Note: every value here is a machine-learned estimate of the named method's result; none was calculated or measured. Some random noise has been added.

When a single tellurium atom replacing Si at the interface of Si(111) with an overlayer of Hf5Ge3 (remark: an idealized interface) is treated with ML-estimated r²SCAN, the interfacial segregation energy (energy at the preferred interface site, taking the semiconductor interior as zero) is -2.2 eV.
The ML-estimated r²SCAN result for the energy of segregation (dopant at the optimal interface site minus dopant in the semiconductor) of the S_Si substitutional defect at the buried interface of a-HfO2-covered Si3Ge(001) (remark: an idealized interface; a learned potential made the glass) is about -1.1 eV.
In the ML-estimated r²SCAN description of a single hydrogen interstitial at the plane of contact between Re and Si(111) (remark: an idealized interface), the best-site segregation energy (interface minus semiconductor interior) is -1.2 eV.
This section concerns one tellurium atom in place of a host Ge atom where Ti2Ga3 (relaxed from COD 1522704) meets Ge(111) (remark: an idealized interface), whose bulk-to-interface segregation energy in ML-estimated r²SCAN is -1.90 eV.
Note that the ML-estimated r²SCAN segregation energy (best interface site versus semiconductor bulk, negative values favour pile-up) for one zinc atom in place of a host Si atom at the Si(110) face beneath a layer of Ta5B6 (remark: an idealized interface) is about -1.7 eV.
The table lists the ML-estimated r²SCAN energy of segregation (dopant at the optimal interface site minus dopant in the semiconductor) for the VSi2/Ge(110) heterointerface hosting silicon on a host lattice site (remark: an idealized interface) as 0.4 eV.
For the indium-on-Si substitution at the Si(001) face beneath a layer of Pb (fcc) (remark: an idealized interface), the best-site segregation energy (interface minus semiconductor interior) expected from ML-estimated r²SCAN is about -1.52 eV.
ML-estimated r²SCAN puts the interface segregation energy for antimony on a host lattice site where YSi (CrB type) meets Ge(001) (remark: an idealized interface) at about -1.22 eV.
This section concerns the S_i defect in the interfacial region of Na/Si(001) (remark: an idealized interface), whose segregation energy in ML-estimated r²SCAN is about -4.55 eV.
Based on ML-estimated r²SCAN, the dopant segregation energy (best interface site relative to the semiconductor interior, negative if the interface is preferred) for substitutional magnesium where CaGe2 meets Si(111) (remark: an idealized interface) is estimated at about -1.14 eV.
